These calculated values have been blurred a little, so none is exact

| formula | symmetry | case | method | remark | result |
|---|---|---|---|---|---|
| Cu2 O1 | Pn-3m | interstitial Zn (Zn_i) diffusion, cuprite, neutral | approximate r²SCAN | - | three-dimensional migration energy 0.72 eV |
| monoclinic ZrO2 | - | (Ta_Zr + Mg_Zr) complex | approximate HSE06 | the host may rearrange around Mg_Zr–Ta_Zr(+1) | transition level (+/-) above Ev 0.91 eV |
| F3 Y1 | Pnma | interstitial Li (Li_i) diffusion, orthorhombic, +1 charge state | approximate HSE06 | - | ΔEm ([0 1 0] direction) 1.1 eV |
| Hf1 O2 | Pca21 | interstitial La (La_i) diffusion, polar orthorhombic, +3 charge state | approximate r²SCAN | In r2SCAN a form with the displaced host atom further from the guest, or the host further rearranged, lies up to 0.3 eV below the lowest compact form; The r2SCAN search in 96 sites also met a path whose top is at only about 2.9 eV | ΔEm ([0 0 1] direction) 3.26 eV |
| wurtzite GaN | - | (Ca_Ga + Ca_Ga) complex | approximate HSE06 | - | pair binding energy (isolated defects minus complex) for Ca_Ga (q = -1) + Ca_Ga (q = 0) ⇌ (Ca_Ga–Ca_Ga) (q = -1) -0.07 eV |
| corundum (Al2O3) | - | (H_i + C_Al) complex | approximate HSE06 | C_Al–H_i(-2) has rearranged away from the named sites | transition level (0/2-) above Ev 6.09 eV |
| A-La2O3 | - | (V_O + N_O) complex | approximate HSE06 | N_O–v_O(+7) has rearranged away from the named sites; N_O–v_O(+7) may not be converged; the host may rearrange around N_O(+5); N_O(+5) may not be converged; a level of N_O–v_O may be missing | pair binding energy (isolated defects minus complex) for N_O (q = +5) + V_O (q = +2) ⇌ (N_O–V_O) (q = +7) -1 eV |
| Ge-I | - | (H_i + F_i) complex | approximate HSE06 | - | pair binding energy (isolated defects minus complex) for F_i (q = -1) + H_i (q = +1) ⇌ (F_i–H_i) (q = 0) 0.84 eV |